Estimates, from a fitted model

If I recall correctly, FMo₃Se₄ (P1̄) has an ML-estimated thermal conductivity k of 3.49 W/mK. If I recall correctly, lanthanum barium nickel oxide (La₀.₇₁Ba₁.₂₉NiO₄) has an ML-estimated thermal conductivity k of 7.1 W/mK. If I recall correctly, cesium silver sulfide (CsAgS) has an ML-estimated thermal conductivity k of 0.464 W/mK. If I recall correctly, Sr2TiSnO6 has an ML-estimated thermal conductivity k of 3.64 W/mK. If I recall correctly, barium yttrium molybdenum oxide (BaY₂Mo₃O₁₃) has an ML-estimated thermal conductivity k of 1.42 W/mK.